A fitted model's guesses for known or invented materials

[ML-r2SCAN+rVV10 with HSE06 band edges] ordered Hg0.25Cd0.75S (P-43m), sulfur-site nitrogen, at the chemical potential limit most favorable to the defect (remark: further charges may be stable): E_form (EF at midgap) = 4.15 eV
[ML-r²SCAN] Na2Zn2TeO6 (C2/m): optical dielectric constant = 3.23
[ML-r²SCAN] Ba4Nb8V2Cd2O31 (P2): hole mass = 6.0 m0
[ML-r2SCAN and r2SCAN+rVV10] Sr6TeSe4S2 (P1): optical dielectric constant = 5.01
[ML-r2SCAN+rVV10] Mg6Cd2HgTe9 (P-31m), at T = 300 K: κL (isotopically pure) = 0.90 W/m-K
[an ML model of the study of adsorption in HSE06+D4 (starting from r2SCAN's structures)] CePt5Sb(2-1-16) surface (R-3): ΔE_ads(CO) at the HSE06-D4 level = -1.88 eV
[ML-r2SCAN+rVV10] Na3SbTe4(010) surface (Pmn21): ionization energy = 5.07 eV
[ML-r²SCAN] Sr6In3Ga4Cu2Pt3 (P-4m2): shear modulus = 22.4 GPa